{"formula": "LiLaO2", "sg": "#166", "xc": "ML-HSE06", "shear elastic modulus [GPa]": 28.4}
{"formula": "Pr3In2GaSn6Se10O5", "sg": "P-1", "xc": "ML-r²SCAN+rVV10", "shear elastic modulus [GPa]": 21.5}
{"formula": "La4ScGa3Sn4", "sg": "#216", "xc": "ML-r2SCAN", "shear elastic modulus [GPa]": 31.8}
{"formula": "BaLiLaGaSi", "sg": "#5", "xc": "ML-r2SCAN", "shear elastic modulus [GPa]": 22.7}
{"formula": "Pd2Au5Bi8", "sg": "P63/mcm", "xc": "ML-r2SCAN", "shear elastic modulus [GPa]": 15.3}
{"formula": "CaAg2Ga2", "sg": "#139", "xc": "ML-r2SCAN", "shear elastic modulus [GPa]": 19.3}
{"formula": "Ba2MoO5", "sg": "#33", "xc": "ML-r²SCAN+U", "shear elastic modulus [GPa]": 34.8}
{"formula": "Bi2CuMnS5", "sg": "#36", "xc": "ML-r2SCAN", "shear elastic modulus [GPa]": 17.3}
{"formula": "Cu2MgWN4", "sg": "#82", "xc": "ML-r2SCAN", "shear elastic modulus [GPa]": 41.5}
{"formula": "EuRu2", "sg": "#227", "xc": "ML-r2SCAN", "shear elastic modulus [GPa]": 23.3}
{"formula": "RuIrCuSi", "sg": "F-43m", "xc": "ML-r2SCAN", "shear elastic modulus [GPa]": 93}
{"formula": "Ti3Nb6VW", "sg": "R-3m", "xc": "ML-r2SCAN", "shear elastic modulus [GPa]": 38.3}